Properties predicted by machine learning (not calculations):

Al3Au electrode on amorphous HfO2, with 7 interfacial O atoms per nm²
functional: ML-r2SCAN
remark: a learned potential made the glass; this method failed a lab check
effective work function: 3.49 eV

ScBi4SbO10 (space group Cm, #8), C_Sb center
functional: ML-r2SCAN with HSE06 band edges
remark: further charges may be stable
transition level above valence band (0/-1): 0.88 eV

Cu8TeS5 (space group F-43m, #216), interstitial Cu diffusion, path: the easiest
functional: ML-r2SCAN+rVV10 on a learned potential's paths
migration barrier: 0.14 eV

monolayer α-In2Se3 (tetrahedral In down) on TaN(100)
functional: ML-r2SCAN+rVV10
unrelaxed work of separation: 2.85 J/m²

BaRhGa3 (space group I4mm, #107), V_Ba^{0} center, in the barium-rich limit
functional: ML-r2SCAN
defect formation energy: 3.34 eV

Ca3Si2N4 (space group C2/c), N and Si on each other's sites, charge: 0
functional: ML-r2SCAN+rVV10
energy to exchange two nearby atoms: 7.30 eV

SnSb4O12 (space group I4/mmm, #139)
functional: ML-HSE06
estimated band gap: 2.35 eV

amorphous Zr0.6La0.4O1.8 on monolayer WSe2
functional: ML-r2SCAN with hybrid band edges
remark: a learned potential made the glass; this method failed a lab check
electron barrier: 2.26 eV